Learned estimates of DFT results for real and hypothetical materials.

compound	space group	system	functional	remark	transition level above valence band (+1/0) [eV]
Rb2PtO2	Immm	Pt on Rb's site	ML-HSE06	further charges may be stable	0.69
trigonal Li2Pt(IO3)6	P3	H in an interstitial position (H_i)	ML-HSE06	further charges may be stable	2.36
RuIn3	P42/mnm	interstitial H	ML-r2SCAN with HSE06 band edges	further charges may be stable	0.54
hexagonal Tb3CuSnS7	P63	Y replacing Tb (YTb)	ML-r2SCAN with HSE06 band edges	further charges may be stable; 4f levels left out	0.12
tetragonal AgAlO2	I-42d	O on the Al site (OAl)	ML-HSE06	further charges may be stable	0.84
tetragonal Cd2TiO3F2	P4/nmm	O vacancy (VO)	ML-r2SCAN with HSE06 band edges	further charges may be stable	2.90
AgGa2AsSe2	I-4m2	Si on Ga's site	ML-HSE06	further charges may be stable	0.90
triclinic Na3GaAs2	P-1	As vacancy (VAs)	ML-HSE06	further charges may be stable	0.98
monoclinic Sn3O3N2	Cm	F replacing O (FO)	ML-r2SCAN with HSE06 band edges	further charges may be stable	1.96
BiInS3	Pnma	Bi on In's site	ML-DD-RSH-CAM	further charges may be stable	0.50
BaSr2AlP3	Cmce	P vacancy	ML-HSE06	further charges may be stable	1.57
rhombohedral Na5InHgSb6	R-3m	Sb on the Na site (SbNa)	ML-HSE06	further charges may be stable	0.48